{"formula": "Li3YbGa2P23", "sg": "Immm, No. 71", "xc": "ML-DFT-r2SCAN", "predicted bandgap energy [eV]": 0.00}
{"formula": "InF3", "sg": "P63/m, No. 176", "case": "F self-interstitial", "xc": "ML-DFT-HSE06", "remark": "further charges may be stable", "charge-state transition level (+/0) referenced to the VBM [eV]": 1.36}
{"formula": "K3CaAg2Pt2", "sg": "Pnma, No. 62", "case": "(011)-oriented surface", "xc": "ML-DFT-r2SCAN", "surface energy [J/m²]": 0.38}
{"formula": "SiTeO4", "sg": "P21/m, No. 11", "xc": "ML-DFT-HSE06", "predicted bandgap energy [eV]": 5.26}
{"formula": "SrSe3", "sg": "P-421m, No. 113", "xc": "ML-r2SCAN+rVV10", "mh [m_e]": 1.66}
{"formula": "magnesium fluoride (110)/SrMg2As2(0001) stack, fit 2", "xc": "ML-r2SCAN+rVV10", "remark": "this method failed a lab check", "W_sep [J/m²]": 0.55}
{"formula": "NiMo2Si6", "sg": "Fmmm, No. 69", "xc": "ML-DFT-r2SCAN", "bulk modulus K [GPa]": 200}
{"formula": "Sc3GeN2", "sg": "P63/mmc", "case": "(21-30) surface", "xc": "ML-DFT-r2SCAN", "WF [eV]": 2.84}